These calculated values have been blurred a little, so none is exact

At the approximate HSE06 level, the As_Si-V_O complex in α-quartz SiO2 (remark: at or just beyond a band edge in HSE06) shows a -1/-2 thermodynamic level (from VBM) of 7.69 eV.

At the approximate HSE06 level, the Ge_Al-V_N complex in wurtzite AlN [P63mc] shows a binding energy (positive if they attract) (Ge_Al(-1) + v_N(-1) → Ge_Al–v_N(-2)) of 2.19 eV.

At the approximate HSE06 level, a complex of boron on the silicon site and a missing silicon atom in 3C-SiC (remark: B_Si–v_Si can rearrange into a lower defect; v_Si can rearrange into a lower defect) shows an energy lowering upon pairing, B_Si(-1) + v_Si(-1) → B_Si–v_Si(-2) of -0.49 eV.

At the approximate HSE06 level, F on O's site next to Si on Hf's site in HfZrO4 [Pc] (an ordered alloy) (remark: some electrons of Si_Hf(-2) may be the host's own) shows a fixed-charge binding energy (q = -1) of 0.92 eV.

According to approximate HSE06, Si on the Zr site beside a C atom occupying an O site in monoclinic ZrO2 (remark: the host may rearrange around C_O–Si_Zr(+6); C_O–Si_Zr(+6) may not be converged) has a (+6/+4) level measured from the valence band maximum of 1.32 eV.

At the approximate HSE06 level, Sb on Si's site next to interstitial Cl in diamond cubic Si [Fd-3m] shows a neutral-state association energy of 0.64 eV.

According to approximate HSE06, the In_Hf-Li_i pair in baddeleyite-type HfO2 (remark: some electrons of In_Hf–Li_i(-2) may be the host's own) has a thermodynamic 0/-2 level above the valence band of 5.55 eV.

At the approximate HSE06 level, a complex of an O_P substitution and a H_i interstitial in zinc-blende GaP shows a neutral binding energy of 2.48 eV.

According to approximate HSE06, the F_O-Sb_Sn complex in rutile SnO2 has a Fermi-level-dependent binding energy at mid-gap of -0.55 eV.

According to approximate HSE06, the nearest-neighbour configuration of N on the O sublattice and substitutional N on the O site in theta-Al2O3 has a binding energy (positive if they attract) (N_O(+1) + N_O(+1) → N_O–N_O(+2)) of 2.26 eV.